Surrogate-model predictions

- Ag(001) on CaMoO4(112) (scheelite structure): surrogate r2SCAN+rVV10 (remark: this method failed a lab check: a work of adhesion's change between two substrates) work of separation 0.59 J/m^2
- Zr(0001)/Sn-terminated Zr2SnC(0001) (211 MAX type) interface: surrogate r2SCAN+rVV10 (remark: this method has passed no lab check, and failed one on pairs that react) work of separation 3.5 J/m^2